# Surrogate-model predictions for possibly hypothetical materials (not calculations)

Ca8P4OF2 [I4/mmm, No. 139] by ML-r2SCAN+rVV10 => effective hole mass parallel to the ab plane 0.52 m0
HfCu2AuSe4 [I-42m, No. 121] by ML-DFT-r2SCAN => longitudinal sound velocity 3.25 km/s
amorphous Si23.9Bi10.2La5.1O40.7N20.1 by ML-r2SCAN with HSE06's shift (remark: a learned potential made the glass; this method failed a lab check) => refractive index at a wavelength of 633 nm 2.012
Y2Rh2Bi [Fm-3m, No. 225] by ML-DFT-r2SCAN => magnetization M 0.000 μ_B/atom
Pd5As [C2/m, No. 12] by ML-DFT-r2SCAN => minimum unscreened plasma frequency 3.59 eV
La2YNF [I-4m2] by ML-DFT-r2SCAN => interband contribution to ε2 at 2 eV 8.9
Ag2HfTe2O7 [P-1], Hf vacancy, in the growth that favours it most by ML-r2SCAN with HSE06 band edges (remark: further charges may be stable) => energy of formation for net charge -1 with the electron chemical potential at the VBM 5.53 eV
Mg2ScTaIn2Ga2 [R3m, No. 160] by ML-DFT-r2SCAN => elastic constant C33 150 GPa